Within ML-DFT (r2SCAN), Hf3Ti2Ir (Cmmm) is found to have an unscreened Drude ħω_p of 2.8 eV.

Al₅Sc₄Ti (P4/mmm) was studied in ML-DFT (r2SCAN), where its unscreened Drude ħω_p equals 3.1 eV.

Within ML-DFT (r2SCAN), Ag₁₂Cu₇Sr₂ (P3̄) is found to have an unscreened Drude ħω_p of 5.2 eV.

Within ML-DFT (r2SCAN), B₂Co₃SiTbV (Pnma) is found to have an unscreened Drude ħω_p of 2.3 eV.

Ga₂Hf₃ (I4₁22) was studied in ML-DFT (r2SCAN), where its unscreened Drude ħω_p equals 3.1 eV.

Within ML-DFT (r2SCAN), Ca2NbCoSi4Ni3 (P63/mmc) is found to have an unscreened Drude ħω_p of 3.1 eV.

Within ML-DFT (r2SCAN), AlCuSn₂ (P3̄m1) is found to have an unscreened Drude ħω_p of 7.5 eV.

Within ML-DFT (r2SCAN), Ag₃Ba₂Si₅ (Ibam) is found to have an unscreened Drude ħω_p of 3.2 eV.

Ge₃La₂PtZn₄ (P4̄m2) was studied in ML-DFT (r2SCAN), where its unscreened Drude ħω_p equals 3.6 eV.

Hf₂NiSb (P2₁/m) was studied in ML-r2SCAN+rVV10, where its unscreened Drude ħω_p equals 3.2 eV.

AgAlPdPt (F4̄3m) was studied in ML-DFT (r2SCAN), where its unscreened Drude ħω_p equals 7.3 eV.

MgCuAuAl (P-6m2) was studied in ML-DFT (r2SCAN), where its unscreened Drude ħω_p equals 6.8 eV.

Ag₂Hf₈Ni₃Pd₃ (P4mm) was studied in ML-DFT (r2SCAN), where its unscreened Drude ħω_p equals 3.6 eV.

ScY₄Zn (P4/mmm) was studied in ML-DFT (r2SCAN), where its unscreened Drude ħω_p equals 2.6 eV.

Within ML-r2SCAN+rVV10, N₂Pd₆Rh (C2/m) is found to have an unscreened Drude ħω_p of 3.5 eV.

SrZn2GaSb (Imm2) was studied in ML-DFT (r2SCAN), where its unscreened Drude ħω_p equals 3.6 eV.

Within ML-DFT (r2SCAN), Ba₂BiPt₅ (Pbam) is found to have an unscreened Drude ħω_p of 2.8 eV.

Au₂InSc₇ (I4/mmm) was studied in ML-DFT (r2SCAN), where its unscreened Drude ħω_p equals 1.9 eV.

Within ML-DFT (r2SCAN), Ag₃Au₃GaZn₅ (R3) is found to have an unscreened Drude ħω_p of 6.3 eV.

Zr2IrInC (P4/mmm) was studied in ML-DFT (r2SCAN), where its unscreened Drude ħω_p equals 3.9 eV.

Ag₃Ca₂SiZn₄ (P4̄m2) was studied in ML-DFT (r2SCAN), where its unscreened Drude ħω_p equals 5.1 eV.

Within ML-DFT (r2SCAN), Mg3PdSn3Ge2 (P-62m) is found to have an unscreened Drude ħω_p of 5.6 eV.

Within ML-DFT (r2SCAN), VCu (Pm-3m) is found to have an unscreened Drude ħω_p of 4.6 eV.

Within ML-DFT (r2SCAN), Co₂IrTi₆ (Immm) is found to have an unscreened Drude ħω_p of 1.9 eV.

Within ML-DFT (r2SCAN), AuMgPt₆ (P4/mmm) is found to have an unscreened Drude ħω_p of 6.0 eV.

Within ML-DFT (r2SCAN), PdCu2Sc5 (C2/m) is found to have an unscreened Drude ħω_p of 2.2 eV.

Zn3GaCoIr (Pmn21) was studied in ML-DFT (r2SCAN), where its unscreened Drude ħω_p equals 3.3 eV.

S₄Sb₃Y₅Zr₂ (Pma2) was studied in ML-DFT (r2SCAN), where its unscreened Drude ħω_p equals 2.4 eV.

RhPd2Al2 (Cmmm) was studied in ML-DFT (r2SCAN), where its unscreened Drude ħω_p equals 5.3 eV.

As₂Ca (I4₁/amd) was studied in ML-r2SCAN+rVV10, where its unscreened Drude ħω_p equals 3.4 eV.

Within ML-r2SCAN+rVV10, BaBi₂Sc₂Sr (P4/nmm) is found to have an unscreened Drude ħω_p of 1.8 eV.

IrPdSb₄ (P2₁/c) was studied in ML-DFT (r2SCAN), where its unscreened Drude ħω_p equals 3.3 eV.